compound	functional	remark	electron barrier [eV]
Ca2In on ZnS(110)	ML-r2SCAN with HSE06 band edges	this method failed a lab check	0.85
MgAg on AlN(10-10)	ML-r2SCAN with HSE06 band edges	this method failed a lab check	2.72
interface between TiFe2Ga and Si(111)	ML-r2SCAN with HSE06 band edges	this method failed a lab check	0.31
interface between Mo2B and GaP(100)	ML-r2SCAN with HSE06 band edges	this method failed a lab check	1.13